Surrogate-model predictions

| compound | symmetry | case | functional | result |
|---|---|---|---|---|
| α-Al2O3 | - | Li_Al-Y_Al complex | ML-HSE06 | binding energy (positive if they attract) (Li_Al(-2) + Y_Al(0) → Li_Al–Y_Al(-2)) 0.24 eV |
| ceria (CeO2) | Fm-3m | Li_Ce-Cu_i complex | estimated HSE06 | binding energy for E_F pinned at mid-gap 2.3 eV |